Within ML-HSE06 with spin–orbit coupling, CdSe/Zn0.5625Mg0.4375Se0.3125Te0.6875 on Zn0.5Cd0.5Te(001) (remark: this method failed a lab check) is found to have a valence band offset ΔEv (positive if lower in Zn0.5625Mg0.4375Se0.3125Te0.6875) of -0.3 eV.

Within ML-HSE06 with spin–orbit coupling, InP0.0625As0.9375/In0.1875Al0.8125As0.5625Sb0.4375 grown on InP(001) (remark: this method failed a lab check) is found to have a valence band offset ΔEv (positive if lower in In0.1875Al0.8125As0.5625Sb0.4375) of 0.0 eV.

Within ML-HSE06 with spin–orbit coupling, InP0.8125As0.1875/InP0.375As0.625 grown on GaSb(001) (remark: this method failed a lab check) is found to have a valence band offset ΔEv (positive if lower in InAs0.625P0.375) of -0.1 eV.

Within ML-HSE06 with spin–orbit coupling, Al0.125Ga0.875As0.5625Sb0.4375/Al0.5In0.5As grown on InP(001) (remark: this method failed a lab check) is found to have a valence band offset ΔEv (positive if lower in In0.5Al0.5As) of 0.6 eV.

Within ML-HSE06 with spin–orbit coupling, Al0.25Ga0.75As0.75Sb0.25/AlAs grown on InAs(001) (remark: this method failed a lab check) is found to have a valence band offset ΔEv (positive if lower in AlAs) of 0.5 eV.

Sn0.125Si0.875/Ga0.6875Al0.3125As grown on GaAs(001) was studied in ML-HSE06 with spin–orbit coupling (remark: this method failed a lab check), where its valence band offset ΔEv (positive if lower in Al0.3125Ga0.6875As) equals 0.3 eV.

Sn0.09375Ge0.90625/Si0.78125Ge0.15625Sn0.0625 grown on GaAs(110) was studied in ML-HSE06 with spin–orbit coupling (remark: this method failed a lab check), where its valence band offset ΔEv (positive if lower in Si0.78125Ge0.15625Sn0.0625) equals 0.6 eV.

Ga0.3125In0.6875As/Al0.5In0.5As grown on InP(001) was studied in ML-HSE06 with spin–orbit coupling (remark: this method failed a lab check), where its valence band offset ΔEv (positive if lower in In0.5Al0.5As) equals 0.3 eV.

Al0.9375In0.0625N/In0.3125Al0.1875Ga0.5N grown on GaN(0001) was studied in ML-HSE06 with spin–orbit coupling (remark: this method failed a lab check), where its valence band offset ΔEv (positive if lower in In0.3125Al0.1875Ga0.5N) equals -0.7 eV.

Within ML-HSE06 with spin–orbit coupling, In0.5Ga0.5As0.25P0.75/Ge grown on Ge(001) (remark: this method failed a lab check) is found to have a valence band offset ΔEv (positive if lower in Ge) of -0.8 eV.

Within ML-HSE06 with spin–orbit coupling, Si0.125Ge0.875/Hg0.3125Zn0.6875S0.0625Se0.9375 on Si0.5Ge0.5(001) (remark: this method failed a lab check) is found to have a valence band offset ΔEv (positive if lower in Hg0.3125Zn0.6875S0.0625Se0.9375) of 0.9 eV.

Cd0.375Mg0.625Te/Zn0.0625Cd0.9375Se0.125Te0.875 on CdTe(110) was studied in ML-HSE06 with spin–orbit coupling (remark: this method failed a lab check), where its valence band offset ΔEv (positive if lower in Zn0.0625Cd0.9375Se0.125Te0.875) equals -0.4 eV.

Within ML-HSE06 with spin–orbit coupling, Hg0.25Zn0.5625Cd0.1875Se0.4375Te0.5625/AlAs grown on InAs(110) (remark: this method failed a lab check) is found to have a valence band offset ΔEv (positive if lower in AlAs) of 0.0 eV.

GaSb0.375As0.625/Cd0.3125Hg0.6875Se grown on GaSb(001) was studied in ML-HSE06 with spin–orbit coupling (remark: this method failed a lab check), where its valence band offset ΔEv (positive if lower in Hg0.6875Cd0.3125Se) equals 0.7 eV.

AlP0.6875As0.3125/Si0.40625Ge0.5625Sn0.03125 grown on GaAs(110) was studied in ML-HSE06 with spin–orbit coupling (remark: this method failed a lab check), where its valence band offset ΔEv (positive if lower in Si0.40625Ge0.5625Sn0.03125) equals -1.2 eV.

Within ML-HSE06 with spin–orbit coupling, GaP/Ga0.4375In0.5625As grown on GaSb(001) (remark: this method failed a lab check) is found to have a valence band offset ΔEv (positive if lower in In0.5625Ga0.4375As) of 0.0 eV.